Task: estimate the ML-HSE06 with spin–orbit coupling result for the Cd<sub>x</sub>Mg<sub>1−x</sub>Te (x = 0.125)–Cd<sub>x</sub>Mg<sub>1−x</sub>Te (x = 0.75) heterointerface (substrate: CdTe(001)) (remark: this method failed a lab check).
Answer: VBO (first layer relative to the second layer) -0.40 eV

Q: What does ML-r2SCAN meta-GGA give for Ti<sub>3</sub>Zn<sub>2</sub>In (P4/mmm, #123)?
A: The intraband plasma frequency is 3.57 eV.